Crystal	Space group	Case	Functional	Tensile surface stress averaged over directions [N/m]
zinc orthogermanate(101) surface	I-42d	-	ML-r²SCAN	-0.27
As3Ti3S8	R-3m	(01-12) surface	ML-r²SCAN+rVV10	0.18
BaCdO2	Fdd2	(010) surface	ML-r²SCAN	0.16
iridium diarsenide(100) surface	Fdd2	-	ML-r²SCAN	0.81
HfCoP(210) surface	Pnma	-	ML-r²SCAN	2.45
ordered Ba<sub>1.5</sub>Sr<sub>0.5</sub>Si(011) surface	Ibam	-	ML-r²SCAN	0.37
LaRhSi<sub>2</sub>(101) surface	I4<sub>1</sub>/amd	-	ML-r²SCAN	1.20
YBaPd<sub>4</sub>(100) surface	F-43m	-	ML-r²SCAN	1.28
B<sub>3</sub>AlAs<sub>4</sub>(100) surface	P-43m	-	ML-r²SCAN+rVV10	1.44
BaSrCaMgHf2O8	P3m1	(11-20) surface	ML-r²SCAN	0.70
Cs3Li2SiAs3	C2/m	(100) surface	ML-r²SCAN+rVV10	0.40
IrSb<sub>4</sub>(110) surface	Ccce	-	ML-r²SCAN	-0.07
PdCd<sub>4</sub>(010) surface	Ccce	-	ML-r²SCAN	0.74
Yb2Sn2O7	Fd-3m	(100) surface	ML-r²SCAN	-0.38
Ga<sub>2</sub>Y<sub>7</sub>O<sub>6</sub>(100) surface	C2/m	-	ML-r²SCAN	0.30
AlAu<sub>5</sub>(100) surface	F-43m	-	ML-r²SCAN	1.68
PtSbS<sub>2</sub>(13-3) surface	C2/c	-	ML-r²SCAN	0.43
Pd<sub>5</sub>SnP(100) surface	P4/mmm	-	ML-r²SCAN	1.36
AgGe(100) surface	Pm-3m	-	ML-r²SCAN	0.52
Ag<sub>6</sub>Zn<sub>5</sub>Al(111) surface	Cmmm	-	ML-r²SCAN	1.65
BaNi<sub>2</sub>Rh<sub>3</sub>(10-11) surface	P6/mmm	-	ML-r²SCAN	1.46
Ba<sub>2</sub>ZnSi<sub>2</sub>SeS<sub>6</sub>(100) surface	P-42<sub>1</sub>m	-	ML-r²SCAN	0.35
NaMgZn<sub>2</sub>InS<sub>5</sub>(011) surface	P2<sub>1</sub>/m	-	ML-r²SCAN+rVV10	0.14
Ta<sub>5</sub>C<sub>4</sub>N(01-12) surface	R-3m	-	ML-r²SCAN	3.61